Machine-learning estimates, not calculations

Si in Fd-3m, 0 state of Cu_Si bound to a nearest-neighbour Si vacancy, diamond-cubic / surrogate r2SCAN / diffusion barrier: 1.09 eV